Estimated by a model fitted to DFT

Formula & Functional & Remark & Work of separation [J/m²] \\
\hline
cubic Fe(110) covered by tetragonal CoSn₂(100) & ML-r2SCAN+rVV10 & - & 2.41 \\
P63/mmc Mg(0001) on Fm-3m SrF2(111) & ML-r2SCAN+rVV10 & this method failed a lab check: work of separation & 0.32 \\